None of the values below was calculated or measured; each is a machine-learned estimate of what the named method would yield. Some random noise has been added.

Result for Ag<sub>i</sub>-V<sub>Ge</sub> in zinc-blende Si<sub>0.5</sub>Ge<sub>0.5</sub> (F-43m, cubic, alloy in an ordered configuration), surrogate DFT-HSE06 level, binding energy (positive if they attract) (between neutral defects): 3.3 eV.
Q: What is the surrogate DFT-HSE06 binding energy Eb (neutral defects, positive = bound) for the complex formed by a Ba substitutional and an O interstitial defect (Ba_{Si}–O_{i}) in silicon-I? A: about 1.5 eV.
For a complex of one vacancy and one Al and two In on adjoining lattice sites in diamond cubic Si (Fd-3m) (remark: all defects neutral), the total vacancy-dopant binding energy at the surrogate DFT-HSE06 level of theory is 4.8 eV.
The binding energy (positive if they attract) (between neutral defects) obtained with surrogate DFT-HSE06 for interstitial C next to interstitial Ru in diamond-cubic Ge (Fd-3m) is 1.89 eV.
For Mo on Ge's site next to interstitial Ti in diamond-cubic Ge (Fd-3m), the E_b (neutral pair from neutral constituents, > 0 is attractive) expected from surrogate DFT-HSE06 is about 2.4 eV.
The complex binding energy (neutral pair from neutral constituents, positive = bound) for La on Ge's site next to interstitial Ag in diamond-cubic Ge (Fd-3m), according to surrogate DFT-HSE06, is 1.93 eV.
If you need the interstitial detachment energy (cost of moving the added interstitial far from the cluster, all species neutral) for the complex formed when a single nitrogen interstitial joins a single BiV defect in Si-I, surrogate DFT-HSE06 gives about 3.87 eV.
With surrogate DFT-HSE06, the cumulative binding energy for a vacancy decorated with two Sb and two Te on adjacent substitutional sites in silicon-I (remark: all defects neutral) is about 8.82 eV.
Estimated trapping energy (energy released when the neutral cluster binds one more neutral interstitial) for interstitial vanadium added to a cluster of four C substituted next to a vacancy in diamond cubic silicon (Fd-3m, #227) (surrogate DFT-HSE06): about 3.4 eV.
The surrogate DFT-HSE06 interstitial detachment energy (cost of moving the added interstitial far from the cluster, all species neutral) for the defect in diamond cubic silicon made by adding a single vanadium interstitial to a vacancy with three Te on neighbouring lattice sites is about 1.0 eV.
Question: For As on Ge's site next to interstitial Pd in diamond-cubic Ge (Fd-3m), what is the binding energy for neutral defects (energy cost of separating the pair) in surrogate DFT-HSE06? Answer: 0.3 eV.
This section concerns Ru on Ge's site next to Sc on Ge's site in zinc-blende SiGe (F-43m, an ordered alloy), whose pair binding energy (energy cost of separating the pair) for neutral defects in surrogate DFT-HSE06 is 0.7 eV.
This section concerns Sc on the Si site next to Ag in an interstitial position in zinc-blende Si₀.₅Ge₀.₅ (F4̄3m, cubic, atomically ordered alloy), whose binding energy (positive if they attract) (between neutral defects) in surrogate DFT-HSE06 is about 1.59 eV.
In the surrogate DFT-HSE06 description of the (Ti_Si + Au_i) complex in diamond cubic Si, the association energy (neutral pair from neutral constituents, positive means attraction) is 2.88 eV.
What does surrogate DFT-HSE06 give for the binding energy (positive if they attract) (between neutral defects) of the As-F pair (As$_{Si}$–F$_{i}$) in zinc-blende SiGe (F$\bar{4}$3m, ordered arrangement of the alloy atoms)? 1.8 eV.
